# Approximate values from a learned model

compound & space group & case & theory & remark & ΔE$_f$(q = +1) with the Fermi energy at the VBM [eV] \\
\hline
rhombohedral Al$_3$NO$_3$ & R$\bar{3}$m, rhombohedral & nitrogen-site carbon ($\mathrm{C_{N}}$), Δμ at the growth limit of lowest defect ΔH$_f$ & ML-r²SCAN with HSE06 band edges & further charges may be stable & 0.66 \\
tetragonal CdTe$_2$Zn & I$\bar{4}$2d, tetragonal & tellurium-site fluorine ($\mathrm{F_{Te}}$), Δμ at the growth limit of lowest defect ΔH$_f$ & ML-r²SCAN+rVV10 with HSE06 band edges & further charges may be stable & 0.62 \\
tetragonal Li$_8$N$_2$Se & I4$_1$md, tetragonal & hydrogen interstitial defect ($\mathrm{H_{i}}$), Δμ at the growth limit of lowest defect ΔH$_f$ & ML-r²SCAN with HSE06 band edges & further charges may be stable & -0.96 \\
Sr6NdAl7O18 & R-3 & Nd on Al's site, in the growth that favours it most & ML-r²SCAN with HSE06 band edges & further charges may be stable & 0.66 \\
monoclinic O$_6$SnTi$_2$ & C2/c, monoclinic & oxygen-site chlorine ($\mathrm{Cl_{O}}$), Δμ at the growth limit of lowest defect ΔH$_f$ & ML-r²SCAN with HSE06 band edges & further charges may be stable & -1.38 \\
hexagonal CoGaO$_3$ & P6$_3$/mmc, hexagonal & gallium-site manganese ($\mathrm{Mn_{Ga}}$), Δμ at the growth limit of lowest defect ΔH$_f$ & ML-r²SCAN with HSE06 band edges & further charges may be stable & -1.28 \\
monoclinic Ag$_4$As$_2$S$_7$ & C2/c, monoclinic & silver interstitial ($\mathrm{Ag_{i}}$), Δμ at the growth limit of lowest defect ΔH$_f$ & ML-r²SCAN with HSE06 band edges & further charges may be stable & -0.35 \\
orthorhombic BaS$_3$Te & Pnma, orthorhombic & sulfur-site fluorine ($\mathrm{F_{S}}$), Δμ at the growth limit of lowest defect ΔH$_f$ & ML-r²SCAN+rVV10 with HSE06 band edges & further charges may be stable & 0.00 \\
tetragonal GeOsSe & I4/mmm, tetragonal & selenium-site arsenic ($\mathrm{As_{Se}}$), Δμ at the growth limit of lowest defect ΔH$_f$ & ML-r²SCAN with HSE06 band edges & further charges may be stable & 0.90 \\
hemusite (Cu$_6$MoS$_8$Sn) & - & molybdenum-site vacancy ($\mathrm{V_{Mo}}$), Δμ at the growth limit of lowest defect ΔH$_f$ & ML-r²SCAN with HSE06 band edges & further charges may be stable & 1.43 \\
Ag3TaS4 & P-43m & Sm on Ta's site, in the growth that favours it most & ML-r²SCAN+rVV10 with HSE06 band edges & further charges may be stable & 3.66 \\
SrSiO3 & Pbca & Cl on O's site, in the growth that favours it most & ML-r²SCAN with HSE06 band edges & further charges may be stable & -1.78 \\
HgGa4As4Se & R3m & Ga on Hg's site, in the growth that favours it most & ML-r²SCAN+rVV10 with HSE06 band edges & further charges may be stable & -0.39 \\
AgCuCdSiSe4 & I-4 & Sr on Cu's site, in the growth that favours it most & ML-r²SCAN with HSE06 band edges & further charges may be stable & 1.05 \\
chalcopyrite AgInTe$_2$ & - & hydrogen interstitial defect ($\mathrm{H_{i}}$), Δμ at the growth limit of lowest defect ΔH$_f$ & ML-r²SCAN+rVV10 with HSE06 band edges & further charges may be stable & 1.21 \\
γ-orthorhombic B & - & substitutional germanium ($\mathrm{Ge_{B}}$), Δμ at the growth limit of lowest defect ΔH$_f$ & ML-r²SCAN with HSE06 band edges & further charges may be stable & 0.85 \\